Predictions of a model fitted to DFT for real and hypothetical materials (not simulated directly):

ML-r2SCAN+rVV10 with HSE06 band edges run on monolayer BiOI on CuZn(110) (remark: this method failed a lab check) finished: n-type SBH = -0.32 eV
an ML model of the study of a defect (r2SCAN, against HSE06's band edges) run on CaSn3O4 in P-62c, interstitial H (remark: further charges may be stable) finished: defect formation energy at mid-gap under the most favorable growth conditions = 1.45 eV
ML-HSE06 hybrid DFT run on Al2S4V(0001) slab in No. 166, from the bulk band edges finished: IP = 4.99 eV
ML-r2SCAN meta-GGA run on AlPdRh2Si2 in No. 62, neutral missing Rh atom (VRh), rhodium chemical potential at its upper limit finished: ΔE_f = 2.39 eV
ML-r2SCAN+rVV10 run on C4GeSi3 in No. 156 finished: conduction-band effective mass = 0.39 m0
ML-r2SCAN+rVV10 run on glassy (SiO2)0.746(Al2O3)0.101(B2O3)0.083(ZnO)0.071 (remark: a learned potential made the glass) finished: energy of formation from the elements = -2.87 eV atom⁻¹
ML-r2SCAN meta-GGA run on NbCrN/CdSe(000-1) finished: specific interface energy γ_i = -0.23 J/m²
ML-r2SCAN meta-GGA run on ScAu on AlGaAs2(001) finished: specific interface energy γ_i = 0.05 J/m²
ML-r2SCAN+rVV10 with HSE06 band edges run on Fd-3m ZnFe2O4(110) covered by P6_3/mmc Ti(10-11) (remark: this method failed a lab check) finished: n-type SBH = 0.73 eV
ML-r2SCAN meta-GGA run on LiMgPd in No. 129 finished: ΔE_f = -0.48 eV atom⁻¹
ML-r2SCAN+U and HSE06 run on NiSbO3 in P-1 finished: ε(0) = 15.9
ML-r2SCAN+rVV10 run on Rb2Te5(20-1) slab in No. 5 finished: E_surf = 0.25 J/m²
ML-r2SCAN+rVV10 run on amorphous Hf48Ti25Al18La9 oxide (remark: a learned potential made the glass) finished: energy of formation from the elements = -3.57 eV atom⁻¹
ML-r2SCAN+rVV10 run on TiN(001)/LaAlO3(11−20) (remark: this method failed a lab check) finished: ideal work of separation = 1.13 J/m²
ML-r2SCAN meta-GGA run on GeLaRh in No. 129 finished: estimated band gap E_g = 0.00 eV
ML-r2SCAN+U run on BiCuO14ScTi5 in No. 9 finished: B_0 = 161 GPa
ML-r2SCAN+rVV10 with HSE06 band edges run on F-43m BeTe(110) on Pnna SnWO4(010), fit 2 finished: VBM of BeTe relative to SnWO4 = 0.47 eV
ML-r2SCAN meta-GGA run on glassy In58Nb4S38 (at.%) (remark: a learned potential made the glass) finished: ε_s = 27.3
ML-HSE06 hybrid DFT run on Zn3V2O8 in P4332 finished: ε_inf = 4.08
an ML model of the study of adsorption in HSE06+D4 (starting from r2SCAN's structures) run on O8Ti4Zn(10-17) slab in No. 166 finished: adsorption energy E_ads of OH calculated using HSE06 with the D4 dispersion correction = -1.16 eV
ML-r2SCAN meta-GGA run on LiMn8Cu7P8 in P31m finished: B_0 = 92 GPa
ML-r2SCAN meta-GGA run on AsAuCs3Cu3O7 in No. 15 finished: estimated band gap E_g = 1.75 eV
ML-r2SCAN+rVV10 run on As3Ba4InSe in No. 2 finished: B_0 = 35.7 GPa
ML-r2SCAN+rVV10 run on glassy (In2O3)0.626(MgO)0.374 (remark: a learned potential made the glass) finished: energy of formation from the elements = -1.98 eV atom⁻¹
ML-GGA-PBEsol run on MoKC in P21/c finished: modulus of rigidity (G) = 20.0 GPa
ML-r2SCAN meta-GGA run on glassy (MgO)0.876(Sc2O3)0.124 (remark: a learned potential made the glass) finished: form. energy = -2.93 eV atom⁻¹
ML-r2SCAN meta-GGA run on NaH2F3 in P1, (011) surface finished: IP = 9.20 eV
ML-r2SCAN meta-GGA run on As12Ru4Zr in No. 123 (remark: without LO-TO splitting) finished: maximum zone-center phonon frequency (no LO-TO splitting) = 293 cm-1
ML-r2SCAN+rVV10 run on P-6m2 MoC(10-10) on P-4m2 CdZnTe2(001) [zincblende (100)] (remark: this method failed a lab check) finished: ideal work of separation = 0.89 J/m²
ML-r2SCAN meta-GGA run on glassy (SiO2)0.601(Ta2O5)0.307(WO3)0.092 (remark: a learned potential made the glass) finished: ε_s = 9.3
ML-HSE06 + spin-orbit coupling run on In0.8125Ga0.1875As0.5P0.5–AlSb0.9375P0.0625 heterointerface on AlSb(001) (remark: this method failed a lab check) finished: CBM of AlP0.0625Sb0.9375 relative to In0.8125Ga0.1875As0.5P0.5 = 1.17 eV
ML-RPBE run on Co2Fe3Ir4(11-2) slab in No. 12 finished: RPBE-calculated oxygen adsorption energy ΔE_O* = 0.08 eV